Po₃Se₅S₂ (P2₁2₁2₁, No. 19) / ML-r²SCAN+rVV10 and r²SCAN / maximum d_33 over all directions: 5.5 pC/N
TlSc(PO₄)₂ (I4̄m2, No. 119) / ML-DFT (r2SCAN) / maximum d_33 over all directions: 1.8 pC/N
SrCaTeS (P21) / ML-r²SCAN+rVV10 and r²SCAN / maximum d_33 over all directions: 2.1 pC/N
SiGeSe₄ (P4̄2c, No. 112) / ML-r²SCAN+rVV10 and r²SCAN / maximum d_33 over all directions: 1.8 pC/N